Surrogate-model predictions for known or invented materials (not simulated directly):

Calculations on Tl(0001) in contact with AlF3(10−10) with ML-r2SCAN+rVV10 (remark: this method failed a lab check) yield an interfacial cleavage energy of 0.19 J/m^2.